compound; space group; case; theory; remark; result
largely disordered BaTa/Al2O3 stack; -; -; ML-r2SCAN; "a learned potential made the glass; this method failed a lab check"; effective work function 3.08 eV
In0.3125Al0.6875As0.25P0.75/Al0.75Ga0.25As on GaAs(001); -; -; ML-HSE06 + SOC; this method failed a lab check; CBO (Al0.75Ga0.25As relative to In0.3125Al0.6875As0.25P0.75) 0.18 eV
Hg3Ga2As4; C2/c; -; ML-G0W0 with spin-orbit coupling; -; estimated energy band gap 0.12 eV
HfRe/SiO2 stack; -; -; ML-r2SCAN; a learned potential made the glass; unrelaxed W_sep 2.88 J/m²
Hf2ON; R-3m; (10-14) surface; an ML model of the study of adsorption in HSE06 (starting from r2SCAN+rVV10's structures); -; hybrid-DFT (HSE06) adsorption energy for *H -0.69 eV
Ni4GeCBi; Cmcm; -; ML-r2SCAN; -; estimated energy band gap 0.00 eV
Nb3Au/ZnSe(001); -; -; ML-r2SCAN; -; interfacial energy 0.68 J/m²
cubic Cu3TaSe4(110) on a HfO2(110) (Pca2_1) substrate; -; -; ML-r2SCAN+rVV10 with HSE06 band edges; -; VBO (Cu3TaSe4 relative to HfO2) 2.50 eV
non-crystalline Sn–Hf–Zn–O (21.1 at.% Sn, 10.9 at.% Hf, 2 at.% Zn and 66 at.% O); -; -; ML-r2SCAN+rVV10; a learned potential made the glass; formation energy per atom -2.36 eV atom⁻¹
non-crystalline TaBNH (atomic ratio Ta:B:N:H = 8:46:24:22, mass density 2.279 g cm⁻³); -; -; ML-r2SCAN; a learned potential made the glass; static relative permittivity 10.1
FeIn2Se4 (iron indium selenide); I-4; -; ML-r2SCAN+rVV10; -; estimated energy band gap 0.51 eV
crystalline Mo3TaC4/HfO2 stack; -; -; ML-r2SCAN; "a learned potential made the glass; this method failed a lab check"; effective work function 4.26 eV